Surrogate-model predictions

Within surrogate HSE, the (Ti(Ga) + F(i)) complex in β-Ga2O3 (remark: shallow levels aren't counted) is found to have a (+/0) defect level above the top of the valence band of 0.78 eV.